Estimates, from a fitted model

Each compound, then its ML-estimated elastic stiffness c_33 [gigapascals]
YVS4 is 100
In0.2La1.8O3 is 200
VAsO4 is 110
Mg2As9 is 90
Ce16Al10Pt3 is 90
In2B3N5 [P63mc, #186] is 440
GdFe2Al2C is 230
MgBrF is 49
K4Ru2SeF10 [I4/mmm, #139] is 54
Pr2SnO5 is 230
Os5SiB2 is 535
Rb2GeS8Zn5 is 76
SrGa3 is 100
Tm4Mn4V3Ga3O26 is 240
Sr4FeO6 is 210
La2Te0.9Se0.1F4 [R-3m] is 100
Mg3Ni2F10 is 180
As0.8Sb0.2 is 48
Ag3CrS3 is 80
CsLiSeO4 [P63] is 48
AlFeH6 is 110
ScZn6As7O25 is 170
Rb2.5K0.5Cr2I9 is 24
Lu21FeTe5 is 90
ZnH2 is 49